Estimates for ideal, clean interfaces

Crystal  Theory  Ideal work of separation [J/m²]
ZrRh3(100) [Pm-3m] covered by ScPt(111) [Pm-3m]  surrogate r²SCAN+rVV10  3.95
InSe(0001) [P63/mmc] covered by HfO2(111) [Fm-3m]  surrogate r²SCAN+rVV10  0.24
Cmcm TiSi2(021) on Pm-3m PrHg(110)  surrogate r²SCAN+rVV10  2.17
MgPdF6(01-12) [R-3] covered by Sr2B2O5(101) [P21/c]  surrogate r²SCAN+rVV10  0.93